Within ML-HSE06 + SOC, In0.875Al0.125P/AlSb on InP(110) (remark: this method failed a lab check) is found to have a conduction band step from the first layer to the second layer of 0.35 eV.
the junction between InP0.375As0.625 and GaSb0.375As0.625, coherently strained to (001)-oriented GaAs was studied in ML-HSE06 + SOC (remark: this method failed a lab check), where its conduction band step from the first layer to the second layer equals 0.53 eV.
Within ML-HSE06 + SOC, AlAs0.125Sb0.875/AlAs0.0625Sb0.9375 on InP(110) (remark: this method failed a lab check) is found to have a conduction band step from the first layer to the second layer of -0.02 eV.
Within ML-HSE06 + SOC, the junction between In0.1875Al0.125Ga0.6875As and Hg0.3125Zn0.5625Mg0.125S0.3125Se0.6875, coherently strained to (001)-oriented InP (remark: this method failed a lab check) is found to have a conduction band step from the first layer to the second layer of -0.15 eV.
the junction between Cd0.5Zn0.5Se and In0.9375Al0.0625As0.6875P0.3125, coherently strained to (001)-oriented InP was studied in ML-HSE06 + SOC (remark: this method failed a lab check), where its conduction band step from the first layer to the second layer equals -0.20 eV.
Within ML-HSE06 + SOC, the junction between Ga0.625Al0.375N and In0.0625Al0.8125Ga0.125N, coherently strained to (0001)-oriented AlN (remark: this method failed a lab check) is found to have a conduction band step from the first layer to the second layer of 0.32 eV.
Within ML-HSE06 + SOC, Hg0.375Cd0.625Te/CdSe0.5Te0.5 on CdTe(001) (remark: this method failed a lab check) is found to have a conduction band step from the first layer to the second layer of 0.13 eV.
the junction between InSb0.25As0.75 and InSb0.1875As0.8125, coherently strained to (001)-oriented GaSb was studied in ML-HSE06 + SOC (remark: this method failed a lab check), where its conduction band step from the first layer to the second layer equals -0.03 eV.
the junction between InSb0.125As0.875 and In0.1875Al0.3125Ga0.5As0.375Sb0.625, coherently strained to (001)-oriented GaSb was studied in ML-HSE06 + SOC (remark: this method failed a lab check), where its conduction band step from the first layer to the second layer equals 0.79 eV.
the junction between Al0.3125Ga0.6875As0.4375Sb0.5625 and Al0.375In0.625As, coherently strained to (001)-oriented InP was studied in ML-HSE06 + SOC (remark: this method failed a lab check), where its conduction band step from the first layer to the second layer equals -0.46 eV.
the junction between In0.875Al0.125As0.125P0.875 and Ga0.1875In0.8125P, coherently strained to (110)-oriented AlP0.375Sb0.625 was studied in ML-HSE06 + SOC (remark: this method failed a lab check), where its conduction band step from the first layer to the second layer equals -0.12 eV.
Within ML-HSE06 + SOC, AlAs0.875Sb0.125/Zn0.4375Cd0.5625S on AlAs0.5Sb0.5(110) (remark: this method failed a lab check) is found to have a conduction band step from the first layer to the second layer of -0.75 eV.
the junction between In0.0625Al0.9375As0.4375P0.5625 and Ga0.0625Al0.9375As, coherently strained to (001)-oriented GaAs was studied in ML-HSE06 + SOC (remark: this method failed a lab check), where its conduction band step from the first layer to the second layer equals 0.24 eV.
Within ML-HSE06 + SOC, the junction between Ge and GaSb0.5As0.5, coherently strained to (001)-oriented InP (remark: this method failed a lab check) is found to have a conduction band step from the first layer to the second layer of 0.29 eV.
the junction between In0.5Ga0.5As0.1875P0.8125 and Ga0.375In0.625As, coherently strained to (001)-oriented InP was studied in ML-HSE06 + SOC (remark: this method failed a lab check), where its conduction band step from the first layer to the second layer equals -0.49 eV.
Within ML-HSE06 + SOC, In0.75Al0.25As/AlP on GaAs(110) (remark: this method failed a lab check) is found to have a conduction band step from the first layer to the second layer of 0.11 eV.